CaGa$_{2}$As$_{2}$ (R$\bar{3}$m), Ge-for-As substitution, growth conditions giving the lowest defect formation energy; ML-r2SCAN with HSE06 band edges (remark: further charges may be stable); E$_{form}$ (E$_{F}$ at midgap) -0.28 eV
Ge/Al$_{0.25}$Ga$_{0.75}$As$_{0.4375}$P$_{0.5}$Sb$_{0.0625}$ heterojunction, coherently strained to (110)-oriented Ge; ML-HSE06 + spin-orbit coupling (remark: this method failed a lab check); valence-band offset (Ge minus Al$_{0.25}$Ga$_{0.75}$As$_{0.4375}$P$_{0.5}$Sb$_{0.0625}$) 0.81 eV
Mg$_{10}$In$_{6}$Si$_{5}$Sn$_{2}$Au(001) (Immm); ML-RPBE; H adsorption energy (RPBE) 0.19 eV
a-Ge$_{51}$As$_{21}$Si$_{8}$Se$_{20}$; ML-r2SCAN+rVV10 (remark: a learned potential made the glass); mass density ρ$_{m}$ 4.80 g/cc